Q: What does ML-HSE06 hybrid DFT give for MgSc2F8(001) surface in C2/m (from the bulk band edges)?
A: The IP is 11.13 eV.

Task: estimate the ML-r2SCAN meta-GGA result for RbAg2Se2 in P-3m1.
Answer: predicted energy gap 0.00 eV

Q: What does ML-r2SCAN+rVV10 give for Tl(0001) deposited on ZnF2(100) (remark: this method failed a lab check)?
A: The work of separation (WoS) is 0.33 J/m^2.

Task: estimate the ML-r2SCAN with HSE06 band edges result for a S vacancy in Li3PS4 (lithium tetrathiophosphate) in Pmn21 (in the growth environment that most promotes this defect) (remark: further charges may be stable).
Answer: ΔH_f (E_F = E_VBM + E_g/2) 1.43 eV

Q: What does ML-r2SCAN meta-GGA give for the (0001) surface of CaZn2P2 in P-3m1?
A: The IP is 4.62 eV.

Q: What does ML-r2SCAN+U give for Sc3In8Ga4FeO24 in Pmma (for T = 300 K)?
A: The monoisotopic lattice thermal conductivity is 11.2 W/(m·K).

Task: estimate the ML-HSE06 hybrid DFT result for GdCu3O3(011) surface in Pnna (from the bulk band edges).
Answer: IP 5.33 eV

Task: estimate the ML-r2SCAN meta-GGA result for ZrSe in Fm-3m.
Answer: predicted energy gap 0.00 eV